Si3Ni8Ge4Au in P-1; ML-r2SCAN; predicted Eg: 0.00 eV